Properties predicted by machine learning for possibly hypothetical materials.

compound; symmetry; case; functional; remark; result
orthorhombic In₃Y₂N₅; #36; -; ML-r2SCAN, averaged at 300 K, over all directions; -; mean hole mass 1.47 mₑ
rhombohedral LaCsO₂; #166; -; ML-DFT (r2SCAN); -; hole mass 2.26 m_e
Pd4GeSi; Pnma; (102) surface; ML-DFT (r2SCAN); -; surface energy 1.41 J/m²
melt-quenched amorphous La₂O₃–Nb₂O₅ (52 mol% La₂O₃, 48 mol% Nb₂O₅); -; -; ML-r2SCAN+rVV10; a learned potential made the glass; Young's modulus 76 GPa
amorphous Ba₀.₉Al₀.₁O₁.₀₅ on a gallium nitride substrate; -; -; ML-r2SCAN with hybrid band edges; "a learned potential made the glass; this method failed a lab check"; electron barrier 0.92 eV
triclinic Zr₈ZnY₇N₁₆; #2; -; ML-DFT (r2SCAN); -; bulk modulus 212 GPa
monoclinic AuGeAs; #5; H at an interstitial site; ML-DD-RSH-CAM; further charges may be stable; transition level above valence band (+1/0) 0.35 eV
tetragonal CdZn₃O₄; #111; neutral Zn vacancy, under zinc-rich conditions; ML-DFT (r2SCAN); -; defect formation energy 6.10 eV